These calculated values have been blurred a little, so none is exact.

In the case of the In0.875Al0.125As0.25P0.75/In0.5625Ga0.4375As0.5625P0.4375 interface, coherently strained to (110)-oriented InP, the CBO (In0.5625Ga0.4375As0.5625P0.4375 − In0.875Al0.125As0.25P0.75) from approximate HSE06 + SOC is about -0.3 eV.
The CBO (InAs0.8125Sb0.1875 − AlSb) that approximate HSE06 + SOC assigns to the AlSb/InSb0.1875As0.8125 interface, coherently strained to (001)-oriented InAs is -1.4 eV.
The CBO (Hg0.375Mg0.625Te − Zn0.125Cd0.8125Mg0.0625Te) that approximate HSE06 + SOC assigns to the Zn0.125Cd0.8125Mg0.0625Te/Mg0.625Hg0.375Te interface, coherently strained to (110)-oriented CdTe is 0.05 eV.
The CBO (Sr0.5Pb0.5Zr0.25Hf0.75O3 − LaScO3) that approximate dielectric-dependent hybrid + SOC assigns to the LaScO3/Sr0.5Pb0.5Zr0.25Hf0.75O3 interface, coherently strained to (001)-oriented LaScO3 (remark: this method failed a lab check: barrier for electrons) is -1.34 eV.
Within the approximate HSE06 + SOC approximation, the CBO (InP − AlAs) for the AlAs/InP interface, coherently strained to (001)-oriented In0.8125Al0.1875P takes the value about -0.36 eV.
With exchange and correlation described by approximate HSE06 + SOC, the CBO (CdTe − Hg0.5Cd0.5Te) for Hg0.5Cd0.5Te/CdTe on CdTe(001) is 0.67 eV.
If approximate HSE06 + SOC is used for the AlSb/Ga0.1875In0.8125As interface, coherently strained to (001)-oriented GaSb, the resulting CBO (In0.8125Ga0.1875As − AlSb) is -1.04 eV.
Approximate HSE06 + SOC CBO (GaSb − In0.25Ga0.75As0.1875Sb0.8125) for In0.25Ga0.75As0.1875Sb0.8125/GaSb on GaSb(001): about 0.42 eV.
System: the Ge0.25Si0.75/Ge0.53125Si0.46875 interface, coherently strained to (001)-oriented Si; functional: approximate HSE06 + SOC; CBO (Si0.46875Ge0.53125 − Si0.75Ge0.25): 0.32 eV.
The approximate HSE06 + SOC value of the CBO (Si − Si0.375Ge0.625) for Si0.375Ge0.625/Si on Si0.75Ge0.25(001) is about -0.46 eV.
At the approximate HSE06 + SOC level, the CBO (Al0.125Ga0.875Sb − GaAs0.1875Sb0.8125) for GaAs0.1875Sb0.8125/Al0.125Ga0.875Sb on InAs(110) is about 0.35 eV.
As for the In0.375Al0.625As0.875P0.125/Ga0.6875In0.3125As interface, coherently strained to (001)-oriented GaAs, the CBO (In0.3125Ga0.6875As − In0.375Al0.625As0.875P0.125) with approximate HSE06 + SOC comes out at about -0.46 eV.
Approximate HSE06 + SOC CBO (Al0.9375Ga0.0625As − In0.3125Ga0.6875P) for In0.3125Ga0.6875P/Al0.9375Ga0.0625As on In0.3125Ga0.6875P(001): about -0.2 eV.
